Properties predicted by machine learning for real and hypothetical materials

ML-DFT-HSE06 run on Be2PN3 [Cmc2_1] finished: ion-clamped dielectric constant = 4.22
ML-r2SCAN and r2SCAN+rVV10 run on ordered FrI0.25Cl0.75 [Cmmm] finished: ion-clamped dielectric constant = 2.56
ML-DFT-HSE06 run on Gd2Si2O7 [P4_12_12] finished: ion-clamped dielectric constant = 3.21
ML-DFT-r2SCAN run on molybdenum oxide (MoO3) [R3c] finished: ion-clamped dielectric constant = 5.19
ML-DFT-r2SCAN run on ordered Zn0.5Mg0.5Se [Pmc2_1] finished: ion-clamped dielectric constant = 5.11
ML-DFT-HSE06 run on magnesium cobalt titanium oxide (Mg4Co2TiO8) [I4/mmm] finished: ion-clamped dielectric constant = 3.88
ML-DFT-HSE06 run on yttrium manganese scandium oxide (YMn2ScO6) [P6_3] finished: ion-clamped dielectric constant = 4.87
ML-r2SCAN+U+rVV10 and HSE06 run on Co2FeO3Br [P4/nmm] finished: ion-clamped dielectric constant = 4.60